Machine-learning estimates, not calculations

## wurtzite GaN, gallium vacancy paired with an oxygen interstitial
estimated HSE06 results
binding energy (positive if they attract) (Fermi level at mid-gap): 2.24 eV

## monoclinic HfO2, nearest-neighbour configuration of substitutional P on the Hf site and the F-on-O substitution
ML-estimated HSE06 results
fixed-charge binding energy (q = -2): 1.19 eV

## alpha-quartz GeO2 [P3121], Mg at a Ge site next to P in place of one Ge atom
ML-predicted HSE06 results
remark: shallow levels aren't counted
+1/0 ionization level above the VBM: 1.91 eV

## zinc-blende gallium(III) arsenide, vanadium interstitial next to substitutional fluorine on the arsenic site
surrogate HSE results
E$_b$ for F$_{As}^{2+}$ + vanadium$_{i}^{1+}$ → (F$_{As}$-vanadium$_{i}$)$^{3+}$ (positive = bound): 0 eV

## TiO2 [I41/amd], iron hopping via vacancies, anatase, on Ti's site, paired with a vacancy of Ti, charge -5
ML-estimated r2SCAN results
long-range migration barrier: 2.11 eV

## alpha-SnO, C on Sn's site next to Sr on Sn's site
ML-HSE06 results
binding energy of the pair in charge state +2: 0.61 eV

## monoclinic Ga2O3, Mo_Ga-Cu_i complex
ML-estimated HSE06 results
remark: shallow levels aren't counted
CBM-referenced depth of ε(+3/+2): 2.57 eV

## θ-Al2O3, complex of the Li_Al substitutional defect and substitutional Si on the O site at nearest-neighbour separation
ML-predicted HSE06 results
remark: shallow levels aren't counted
position of the +3/+2 level above the VBM: 2.2 eV

## rutile SnO2, Br substituting O and migrating via a O vacancy in charge state +3
surrogate r2SCAN results
migration barrier: 2.19 eV

## HfZrO4 [Pc], C_O-Cu_i pair, an ordered alloy
surrogate HSE06 results
remark: shallow levels aren't counted
thermodynamic +7/+5 level above the valence band: 2.32 eV

## cubic BN, substitutional Hf on the B sublattice next to a Ti atom occupying a B site
ML-HSE06 results
remark: shallow levels aren't counted
thermodynamic charge transition level (+1/0) from the valence band: 3.99 eV

## YOF [R-3m], interstitial calcium diffusion, rhombohedral, charge +2
ML-estimated r2SCAN results
migration energy: 1.72 eV

## Ag, Nb on the Ag site paired with a Ag vacancy, fcc
estimated r2SCAN results
diffusion barrier: 0.61 eV

## 3C-SiC [F-43m], substitutional Cl on the C sublattice beside substitutional C on the Si sublattice
surrogate HSE06 results
remark: shallow levels aren't counted
transition level for +3/+2 relative to the VBM: 0.62 eV

## zinc-blende ZnS, Ag_Zn-O_i pair
estimated HSE06 results
binding energy (Fermi level at mid-gap): 0.19 eV

## wurtzite BeO, K_Be substitution paired with a Be vacancy
surrogate HSE06 results
remark: shallow levels aren't counted
energy of the -2/-3 transition below the conduction band bottom: 5.42 eV

## β-Si3N4 [P63/m], Ti_Si-Zr_Si complex
ML-estimated HSE06 results
remark: shallow levels aren't counted
-1/-2 charge-state transition energy above the VBM: 4.7 eV

## monoclinic ZrO2, -1 state of interstitially diffusing Ga
ML-estimated r2SCAN results
long-range migration barrier: 2.19 eV

## fluorite CeO2, complex of germanium substituting for cerium and phosphorus on the oxygen site
surrogate HSE06 results
remark: shallow levels aren't counted
thermodynamic charge transition level (+1/-1) from the valence band: 2.2 eV

## low quartz (SiO2), Cu_i defect directly beside an interstitial Cu atom
estimated HSE06 results
binding energy for all-neutral constituents: 3.8 eV

## wurtzite AlN, Ga_Al-Te_N complex
ML-estimated HSE06 results
remark: shallow levels aren't counted
energy of the +2/+1 transition above the valence band top: 0.6 eV

## wurtzite ZnO [P63mc], Ni_Zn substitutional defect paired with Mn substituting for Zn at nearest-neighbour distance
ML-predicted HSE06 results
binding energy of the neutral pair: 0.09 eV

## SiGe, ordered as zinc blende (the real alloy is random), Al-on-Ge substitution paired with B substituting for Ge at nearest-neighbour distance
ML-HSE06 results
neutral-state association energy: -0.27 eV

## c-Si, Ag_Si-Au_Si pair
estimated HSE06 results
defect-pair binding energy for Ag_Si(0) + Au_Si(-1) → Ag_Si–Au_Si(-1): 1.71 eV